# Neural-network predictions for known or invented materials (not calculations)

Calculations on tetragonal Ba8HgBi5 (space group I-4, tetragonal) with ML-r2SCAN+rVV10 yield a cohesive energy of 3.34 eV/atom.

With ML-r²SCAN, we obtain for orthorhombic La12Pd5Sn (space group Immm, orthorhombic) a cohesive energy of 4.54 eV/atom.

With ML-r²SCAN, we obtain for ScHfHgCu (space group F-43m) a cohesive energy of 3.84 eV/atom.

Calculations on orthorhombic Rb2NaLuBi2 (space group Ibam, orthorhombic) with ML-r2SCAN+rVV10 yield a cohesive energy of 2.75 eV/atom.